Estimated by a model fitted to DFT

- Ta(110) on MoSi2(101) (molybdenum disilicide structure): ML-predicted r2SCAN+rVV10 (remark: this method has passed no lab check, and failed one on pairs that react) reversible work per unit area to separate the interface into two free surfaces 4.4 J/m^2
- YbIn (111)/Ti2C (111) junction: ML-predicted r2SCAN+rVV10 work per unit area to separate the interface into two free surfaces 3.1 J/m^2